Approximate values: calculated results with some random noise added.

Method: approximate DFT (r2SCAN); property: migration barrier (in all three dimensions); structure: interstitial Fe (Fe_i) diffusion in bixbyite yttria (q = 0, unpaired electrons: 2); value: 0.73 eV.
[approximate DFT (r2SCAN)] The binding energy (positive if they attract) (Y_Al(0) + H_i(+1) → Y_Al–H_i(+1)) for the Y-H pair (Y_Al–H_i) in wurtzite aluminum nitride (No. 186) is 0.74 eV.
For the binding energy (positive if they attract) (between neutral defects) of the Al-Ta pair (Al_Zr–Ta_Hf) in ordered Hf0.5Zr0.5O2 (No. 7, ordered alloy structure), approximate hybrid DFT (HSE06) yields 3.94 eV.
For reference, the approximate hybrid DFT (HSE06) binding energy (positive if they attract) (between neutral defects) for the Sb-vacancy pair (Sb_Si–v_Si) in diamond cubic silicon is about 1.6 eV.
The short answer is that the approximate DFT (r2SCAN) energy relative to the main interface site (in place of Si, in the second atomic layer of Si) for a substitutional Tl impurity (Ge or Si site) at the Ge-on-Si(001) interface (1.69×10¹⁴ cm⁻²) is about 0.36 eV.
This section concerns B on Mg's site next to F on O's site in MgO (Fm-3m) (remark: B_Mg–F_O can rearrange into a lower defect), whose transition level above valence band (0/-1) in approximate hybrid DFT (HSE06) is about 6.0 eV.
Next is a film of monoclinic Cu6Sn5(100) on hexagonal Ru(0001), where approximate r²SCAN+rVV10 puts the work of separation at 2.6 J/m².
For interstitial Sb (Sb_i) diffusion in zinc blende gallium phosphide (q = +1), approximate DFT (r2SCAN) gives the migration barrier (in all three dimensions) as about 1.10 eV.
The table lists the approximate r²SCAN (VASP, relaxed, k points: 4) shift of the electron barrier for sample 1 of the Si/amorphous Ti0.50Si0.50 junction with Si replaced by P at site 9 of the film (neighbour shell of 6 Ti and 3 Si) as about 0.05 eV.
Based on approximate hybrid DFT (HSE06), the binding energy (positive if they attract) (Fermi level at the valence band's top) for the Mg-vacancy pair (Mg_Zn–v_Zn) in wurtzite zinc oxide (No. 186) is estimated at -0.28 eV.
Question: For substitutional As on Ge or Si sites at the Si0.5Ge0.5/Ge(001) interface (1.55×10¹⁴ cm⁻²) (remark: the alloy is an ordered stand-in), what is the segregation energy (from the interior of Si0.5Ge0.5) in approximate DFT (r2SCAN)? Answer: about 0.07 eV.
Approximate HSE06+SOC predicts the electron barrier from the first layer into the second for an Al0.875In0.125P/Al0.9375Ga0.0625As0.9375Sb0.0625 heterostructure, (001) orientation, at the in-plane lattice constant of GaAs to be 0.4 eV.
The approximate DFT (r2SCAN) unrelaxed work of separation for largely disordered IrZr on amorphous ZrO2 (remark: a learned potential made the glass) is 4.8 J/m².
As for Al substituting for Si in plane 3 (site 1, 4 Si neighbors) at the a-Ti0.50Si0.50/Si interface, sample 11, the shift of the electron barrier with approximate r²SCAN (VASP, unrelaxed, k points: 4) comes out at about 0.44 eV.
The table lists the approximate hybrid DFT (HSE06) binding energy (positive if they attract) (Fermi level at mid-gap) for the Si-Zr pair (Si_Hf–Zr_Hf) in baddeleyite-type hafnia as 0.56 eV.
The approximate DFT (r2SCAN) value of the migration barrier (in all three dimensions) for vacancy-mediated Zn diffusion on the Au sublattice in fcc gold is 0.8 eV.
The hole barrier from the first layer into the second obtained with approximate HSE06+SOC for a Sn0.125Si0.875/Si heterostructure, (001) orientation, at the in-plane lattice constant of Si is about 0.40 eV.
The segregation energy at the deepest site obtained with approximate DFT (r2SCAN) for I in Ag at 850 K is -0.76 eV.
